# Machine-learning estimates for real and hypothetical materials

With ML-DFT-HSE06, we obtain for strontium metaborate [P2$_1$/c, monoclinic] an estimated band gap of 8.2 eV. With ML-DFT-HSE06, we obtain for KCoPa$_2$S$_4$ [Cmcm, orthorhombic] an estimated band gap of 0.0 eV. Calculations on FeCoNi$_4$ [Pmmm, orthorhombic] with ML-DFT-HSE06 yield an estimated band gap of 0.0 eV. With ML-DFT-HSE06, we obtain for La$_4$Mn$_2$V$_3$S$_4$O$_{26}$ [P2$_1$/c, monoclinic] an estimated band gap of 3.6 eV. With ML-G0W0 with spin-orbit coupling, we obtain for NaTlCaF$_6$ [P4$_2$nm, tetragonal] an estimated band gap of 7.8 eV. Calculations on ScSb(PO$_4$)$_2$(SO$_4$) [Cc, monoclinic] with ML-DFT-HSE06 yield an estimated band gap of 4.8 eV. With ML-DFT-HSE06, we obtain for EuPtBr6 [C2/c] an estimated band gap of 1.1 eV. With ML-DFT-HSE06, we obtain for Pb$_{16}$MnZr$_{15}$O$_{48}$ [P1, triclinic] an estimated band gap of 3.1 eV. With ML-DFT-HSE06, we obtain for Zr5ErN3 [Cmmm] (remark: 4f levels left out) an estimated band gap of 0.0 eV. Calculations on Ga$_2$SbAs$_2$ [I$\bar{4}$2d, tetragonal] with ML-DFT-HSE06 yield an estimated band gap of 0.0 eV. With ML-DD-RSH-CAM with spin-orbit coupling, we obtain for Ac2Ge2O7 [P212121] an estimated band gap of 7.3 eV. With ML-DFT-HSE06, we obtain for RhRu$_2$O$_6$ [P2$_1$/c, monoclinic] an estimated band gap of 0.2 eV. Calculations on Rb2KTlF4 [P2/m] with ML-DFT-HSE06 yield an estimated band gap of 5.2 eV. With ML-DD-r2SCANH with spin-orbit coupling, we obtain for Zn$_2$BeWN$_4$ [I$\bar{4}$, tetragonal] an estimated band gap of 3.8 eV. Calculations on C$_{16}$H$_{22}$F$_{10}$O$_{10}$ [P$\bar{1}$, triclinic] with ML-DFT-HSE06 yield an estimated band gap of 7.2 eV. Calculations on Ba$_3$Ge$_2$Po$_6$ [R$\bar{3}$c, rhombohedral] with ML-DFT-HSE06 yield an estimated band gap of 1.3 eV. Calculations on Hg$_2$PuF$_8$ [I$\bar{4}$, tetragonal] with ML-DFT-HSE06 yield an estimated band gap of 3.5 eV. Calculations on MnCN2 [R-3m] with ML-DFT-HSE06 yield an estimated band gap of 3.4 eV. With ML-DFT-HSE06, we obtain for CoFeAu$_2$O$_4$ [R$\bar{3}$m, rhombohedral] an estimated band gap of 1.2 eV. With ML-DD-RSH-CAM with spin-orbit coupling, we obtain for Y$_3$WAuO$_8$ [P2, monoclinic] an estimated band gap of 3.8 eV. Calculations on K$_4$Co$_2$Mo$_2$N$_7$ [P$\bar{1}$, triclinic] with ML-DFT-HSE06 yield an estimated band gap of 1.5 eV. Calculations on RbMgTaSe$_5$ [P$\bar{1}$, triclinic] with ML-DFT-HSE06 yield an estimated band gap of 1.2 eV. Calculations on ordered Ba$_{0.25}$Ca$_{1.75}$O$_3$ [P2$_1$3, cubic] with ML-DFT-HSE06 yield an estimated band gap of 5.0 eV. Calculations on AcRhSn [F-43m] with ML-DFT-HSE06 yield an estimated band gap of 0.0 eV. Calculations on Li10Bi4Te3 [P4/mmm] with ML-HSE06+D3 yield an estimated band gap of 0.0 eV. Calculations on GaRhS$_3$ [Cmc2$_1$, orthorhombic] with ML-DFT-HSE06 yield an estimated band gap of 2.1 eV. Calculations on Na$_9$Th$_3$Zr$_2$CuTe$_{12}$Se$_3$ [Pm, monoclinic] with ML-G0W0 with spin-orbit coupling yield an estimated band gap of 1.5 eV. Calculations on Cu2MnTe2 [P-3m1] with ML-DFT-HSE06 yield an estimated band gap of 1.3 eV. With ML-DFT-HSE06, we obtain for Ga$_4$TaSi$_5$O$_{18}$ [Pm, monoclinic] an estimated band gap of 1.6 eV. Calculations on CsMoS$_4$ [P2$_1$, monoclinic] with ML-GW (G0W0@r2SCAN) yield an estimated band gap of 2.4 eV. With ML-HSEsol, we obtain for K$_4$Na$_6$Si$_{14}$As$_{13}$P [P$\bar{6}$m2, hexagonal] an estimated band gap of 1.3 eV. Calculations on LiW$_3$O$_8$ [C2/m, monoclinic] with ML-DFT-HSE06 yield an estimated band gap of 1.2 eV.